Surrogate-model predictions (not first-principles results):

When two-layer CrLi$_2$Te$_4$ is calculated with ML-r2SCAN+rVV10 (remark: this method failed a lab check), the work of separation is 0.337 J/m².
We ran ML-r2SCAN+rVV10 on two-layer LiInAs$_2$S$_6$ (remark: this method failed a lab check) and found that its work of separation is 0.246 J/m².
When bilayer Ni2SbTe2 is calculated with ML-r2SCAN+rVV10 (remark: this method failed a lab check), the work of separation is 0.423 J/m².
When two-layer HfCl$_2$ is calculated with ML-r2SCAN+rVV10 (remark: this method failed a lab check), the work of separation is 0.256 J/m².
We ran ML-r2SCAN+rVV10 on two-layer GeAsS (remark: this method failed a lab check) and found that its work of separation is 0.263 J/m².
We ran ML-r2SCAN+rVV10 on two-layer WCu$_2$Te$_4$ (remark: this method failed a lab check) and found that its work of separation is 0.338 J/m².
We ran ML-r2SCAN+rVV10 on bilayer TaNi2TeSe (remark: this method failed a lab check) and found that its work of separation is 0.366 J/m².
We ran ML-r2SCAN+rVV10 on two-layer FeOBr (remark: this method failed a lab check) and found that its work of separation is 0.232 J/m².
We ran ML-r2SCAN+rVV10 on two-layer MoZnTeO$_6$ (remark: this method failed a lab check) and found that its work of separation is 0.539 J/m².
When bilayer SrCo2 is calculated with ML-r2SCAN+rVV10 (remark: this method failed a lab check), the work of separation is 0.376 J/m².
We ran ML-r2SCAN+rVV10 on two-layer Nb$_3$SSe$_6$ (remark: this method failed a lab check) and found that its work of separation is 0.360 J/m².
When two-layer Sb$_2$Se$_2$S is calculated with ML-r2SCAN+rVV10 (remark: this method failed a lab check), the work of separation is 0.297 J/m².
When two-layer VS$_2$Cl$_2$ is calculated with ML-r2SCAN+rVV10 (remark: this method failed a lab check), the work of separation is 0.223 J/m².
When two-layer ScHCl is calculated with ML-r2SCAN+rVV10 (remark: this method failed a lab check), the work of separation is 0.232 J/m².
We ran ML-r2SCAN+rVV10 on two-layer VI$_3$ (remark: this method failed a lab check) and found that its work of separation is 0.212 J/m².
When two-layer VAgP$_2$S$_6$ is calculated with ML-r2SCAN+rVV10 (remark: this method failed a lab check), the work of separation is 0.249 J/m².
When two-layer NbFeTe$_3$ is calculated with ML-r2SCAN+rVV10 (remark: this method failed a lab check), the work of separation is 0.336 J/m².
We ran ML-r2SCAN+rVV10 on bilayer ZrSeI (remark: this method failed a lab check) and found that its work of separation is 0.270 J/m².
We ran ML-r2SCAN+rVV10 on bilayer FeCl2 (remark: this method failed a lab check) and found that its work of separation is 0.207 J/m².
When bilayer FeI2 is calculated with ML-r2SCAN+rVV10 (remark: this method failed a lab check), the work of separation is 0.216 J/m².
When bilayer TaAuSe4 is calculated with ML-r2SCAN+rVV10 (remark: this method failed a lab check), the work of separation is 0.321 J/m².
When two-layer ThTe$_2$ is calculated with ML-r2SCAN+rVV10 (remark: this method failed a lab check), the work of separation is 0.255 J/m².
When two-layer SeO$_2$ is calculated with ML-r2SCAN+rVV10 (remark: this method failed a lab check), the work of separation is 0.340 J/m².
We ran ML-r2SCAN+rVV10 on two-layer AgCN$_2$H$_3$ (remark: this method failed a lab check) and found that its work of separation is 0.357 J/m².